{"formula": "cubic BAs (110) on a monoclinic Ag₂SiS₃ (001) substrate", "xc": "ML-r²SCAN+rVV10 with HSE06 band edges", "VBO (BAs relative to Ag₂SiS₃) [eV]": 1.2}
{"formula": "PdAg₁₄Au", "sg": "Amm2, no. 38", "case": "(122) slab", "xc": "ML-r2SCAN", "vacuum work function [eV]": 4.4}